Machine-learning estimates, not calculations

Compound, Theory, Remark, Result
silver indium telluride (110) with an InGaSb₂(100) [zincblende (110)] overlayer, ML-estimated r2SCAN+rVV10, -, ideal work of separation (W_sep) 0.98 J/m2
Fm-3m SrS(100) on Fm-3m K2SnCl6(100), ML-estimated r2SCAN+rVV10, -, ideal work of separation (W_sep) 0.19 J/m2
Pnma NiGe(101) on P21 Te2O5(100), ML-estimated r2SCAN+rVV10, this method failed a lab check: work of separation, ideal work of separation (W_sep) 1.81 J/m2
tantalum diantimonide (101̄) with a lutetium(0001) overlayer, ML-estimated r2SCAN+rVV10, -, ideal work of separation (W_sep) 2.45 J/m2
Pb(111) on B-ended Ta2B(001) (CuAl2 structure), ML-estimated r2SCAN+rVV10, "this method has passed no lab check, and failed one on pairs that react", separation work 1.76 J/m2
Ag₂BaSnSe₄(001) with a hafnium dodecaboride (100) overlayer, ML-estimated r2SCAN+rVV10, this method failed a lab check: work of separation, ideal work of separation (W_sep) 1.59 J/m2
R-3m SrCN2(01-12) on P-3m1 BaMg2Sb2(10-11), ML-estimated r2SCAN+rVV10, -, ideal work of separation (W_sep) 0.66 J/m2
Pm-3m NiAl(111) on P63/mmc Sc2O2S(0001), ML-estimated r2SCAN+rVV10, this method failed a lab check: work of separation, ideal work of separation (W_sep) 1.28 J/m2
magnesium fluoride (100) with a zinc fluoride (100) overlayer, ML-estimated r2SCAN+rVV10, -, ideal work of separation (W_sep) 1.81 J/m2
copper(I) chloride (110) with an iridium oxide (110) overlayer, ML-estimated r2SCAN+rVV10, this method failed a lab check: work of separation, ideal work of separation (W_sep) 1.15 J/m2
Zn(0001) on Y2Si2O7(110) (thortveitite structure), ML-estimated r2SCAN+rVV10, this method failed a lab check: a work of adhesion's change between two substrates, separation work 0.67 J/m2
TaNi₂(110) with an AuZn(110) overlayer, ML-estimated r2SCAN+rVV10, -, ideal work of separation (W_sep) 3.38 J/m2
hafnium triselenide (001) with a Nb₃Pt(100) overlayer, ML-estimated r2SCAN+rVV10, this method failed a lab check: work of separation, ideal work of separation (W_sep) 2.29 J/m2
barium zirconate (100) with a potassium bromide (100) overlayer, ML-estimated r2SCAN+rVV10, -, ideal work of separation (W_sep) 0.44 J/m2
Pm-3m SrHg(110) on Fd-3m Si(100), ML-estimated r2SCAN+rVV10, this method failed a lab check: work of separation, ideal work of separation (W_sep) 2.16 J/m2
potassium sulfate (001) with a zinc tin phosphide (100) overlayer, ML-estimated r2SCAN+rVV10, -, ideal work of separation (W_sep) 0.17 J/m2